This document contains no calculations or measurements, only machine-learned estimates of what each named method would give. Some random noise has been added.

The ML-HSE result for the cluster binding energy (isolated neutral vacancy and dopants minus the neutral cluster) of a vacancy whose nearest neighbours include three Sb and one Mg in diamond cubic Si (Fd-3m) is 6.9 eV.
For the binding energy of the complex (neutral defects, energy released on pairing) for Cr on Ge's site next to interstitial S in zinc-blende SiGe (F-43m, an ordered alloy), the ML-HSE value is 1.9 eV.
If you need the neutral-interstitial binding energy for the complex formed when the Ni interstitial joins the vacancy-centred Sn4V cluster in α-Ge, ML-HSE gives 1.44 eV.
The predicted pairing energy (neutral defects, energy released on pairing) for the complex formed by a palladium interstitial and an iron interstitial in Si (silicon), using ML-HSE, is 1.36 eV.
At the ML-HSE level, the binding energy of the added interstitial for a vacancy with three As on neighbouring lattice sites in diamond cubic Si (Fd-3m) with a single Ag interstitial attached (remark: all defects neutral) is 3.5 eV.
Based on ML-HSE, the pairing energy (positive if bound) for neutral pair from neutral constituents for the complex formed by Hf in an interstitial position and Pd in an interstitial position (Hf_{i}–Pd_{i}) in diamond cubic silicon (Fd-3m, cubic) is estimated at 1.2 eV.
Entry for the dopant-decorated vacancy AsGaV in diamond-cubic Ge (Fd-3m) (remark: all defects neutral): ML-HSE total vacancy-dopant binding energy = 2.37 eV.
The predicted total association energy (energy released when the vacancy and all dopants come together, all species neutral) for a vacant site bordered by one P and one Mg in substitutional positions in α-germanium, using ML-HSE, is 3.4 eV.
Density functional theory with ML-HSE puts the E_b (energy cost of separating the pair) for neutral defects for the Zr–Ca complex (Zr_Si–Ca_Ge) in zinc-blende GeSi (F-43m, an ordered alloy) at 1.95 eV.
Note on the Ba–Y complex (Ba(Si)–Y(Si)) in silicon (Si): binding energy of the complex (neutral pair from neutral constituents, positive if bound) with ML-HSE is about 2.6 eV.
Going by ML-HSE, the interstitial trapping energy for N at an interstitial site trapped by a vacancy whose nearest neighbours include four In in Ge (remark: all defects neutral) should be 3.3 eV.
This section concerns a substitutional Ag impurity next to the Na interstitial in germanium, whose pairing energy (energy released on pairing) for neutral defects in ML-HSE is about 1.2 eV.
Method: ML-HSE; property: trapping energy (energy released when the neutral cluster binds one more neutral interstitial); structure: a vacancy whose nearest neighbours include two P in α-Ge after capturing an interstitial vanadium atom; value: 3.7 eV.
The ML-HSE data give the binding energy for neutral pair from neutral constituents (positive if bound) for the Mn–F complex (Mn_i–F_Ge) in α-germanium as about 2.24 eV.
According to ML-HSE, the incremental binding energy (separate cluster and interstitial minus the combined complex, all neutral) for diamond cubic Si (Fd-3m) containing interstitial Nb attached to a monovacancy with two B substituted in its first shell equals 3.93 eV.
Property: interstitial-to-cluster binding energy; system: the Au interstitial held at a vacancy with three Sb on neighbouring lattice sites in α-Ge (remark: all defects neutral); ML-HSE value: 2.88 eV.
In the case of the Ti interstitial trapped by a vacancy whose nearest neighbours include four Si in diamond-cubic Ge (Fd-3m), the interstitial trapping energy (energy before capture minus energy after, neutral charge states throughout) from ML-HSE is about 3.79 eV.
